ML estimates for materials that may not exist (not first-principles results):

ML-r²SCAN run on Y3Mg2Pt3In in No. 38 finished: stiffness matrix element C11 = 124 GPa
ML-r²SCAN run on AcHf13 in No. 226 finished: stiffness matrix element C11 = 158 GPa
ML-r2SCAN+rVV10 run on BiO in Fddd finished: stiffness matrix element C11 = 70 GPa
ML-r²SCAN run on Y4Ru3Zn in P4/mmm finished: stiffness matrix element C11 = 175 GPa